Sr3Al3N5(100) (C2/c), from the bulk band edges
functional: ML-HSE06
ionization energy: 2.5 eV

Cu3SiP2O10(1-11) (P-1), from the bulk band edges
functional: ML-HSE06
ionization energy: 8.5 eV

monoclinic Y2WO6(11-1), from the bulk band edges
functional: ML-HSE06
ionization energy: 7.9 eV

Li3MnO4(120) (Pmn2_1), from the bulk band edges
functional: ML-r²SCAN+U
ionization energy: 5.6 eV

Gd3NSe3(100) (Pnma), from the bulk band edges
functional: ML-r2SCAN
ionization energy: 5.2 eV

Ag2MgSiS4(102) (I-42m), from the bulk band edges
functional: ML-r²SCAN+rVV10
ionization energy: 6.0 eV

Ba8MnZr7O24(111) (Pm-3m), from the bulk band edges
functional: ML-HSE06
ionization energy: 5.5 eV

Sr4SiAt4 (C2/m), (100) surface, from the bulk band edges
functional: ML-HSE06
ionization energy: 3.8 eV

ZnGa4ON4(010) (Cmc2_1), from the bulk band edges
functional: ML-HSE06
ionization energy: 6.6 eV

KNbS3(101) (Pnma), from the bulk band edges
functional: ML-HSE06
ionization energy: 5.8 eV

SrNpLiSe3(010) (Cmcm), from the bulk band edges
functional: ML-r²SCAN+rVV10
ionization energy: 3.1 eV

HgSiCl6 (P-1), (010) surface, from the bulk band edges
functional: ML-r2SCAN
ionization energy: 7.9 eV

Ga2HfO5(021) (Cmcm), from the bulk band edges
functional: ML-r2SCAN
ionization energy: 7.4 eV

Zn2TeS (I-42d), (102) surface, from the bulk band edges
functional: ML-r²SCAN+rVV10
ionization energy: 5.7 eV

Ge3WN4(13-40) (P6_3), from the bulk band edges
functional: ML-r2SCAN
ionization energy: 5.1 eV

CsSr2GaNi2Te8(011) (P2_1/c), from the bulk band edges
functional: ML-HSE06
ionization energy: 4.7 eV